# Predictions of a model fitted to DFT for materials that may not exist (not first-principles results)

Compound, Method, Contact potential difference [eV]
rutile-type IrO₂(110) with a trigonal V₆C₅(0001) overlayer, ML-r²SCAN+rVV10, -0.92
trigonal Ta₂C(0001) with an orthorhombic PdSi(101) overlayer, ML-r²SCAN+rVV10, -0.18
"trigonal Ti₃O(0001) with a tetragonal HfH₂(101) overlayer, fit 2", ML-r²SCAN+rVV10, -0.89
cubic TaN(100) with a tetragonal CuAl₂(211) overlayer, ML-r²SCAN+rVV10, 1.36
"orthorhombic NbB(001) with a cubic LaCd(111) overlayer, fit 3", ML-r²SCAN+rVV10, -0.55
"hexagonal WC(10-11) with a trigonal SiTe₂(0001) overlayer, fit 2", ML-r²SCAN+rVV10, 0.72
"C11b TaNi₂(112) with a tetragonal NbP(001) overlayer, fit 3", ML-r²SCAN+rVV10, -0.26
Pm-3m LaCd(100) on P63/mmc Mo2GaC(10-10), ML-r²SCAN+rVV10, -1.44
"hexagonal Ru(10-10) with a C49 HfGe₂(021) overlayer, fit 3", ML-r²SCAN+rVV10, -0.10
Fm-3m PtSn2(111) on Fm-3m TiC(100), ML-r²SCAN+rVV10, -0.34
orthorhombic Nb₃B₄(001) with a body-centered cubic Li(100) overlayer, ML-r²SCAN+rVV10, -1.08
P42/mnm CrO2(110) on Fm-3m TiC(100), ML-r²SCAN+rVV10, 1.56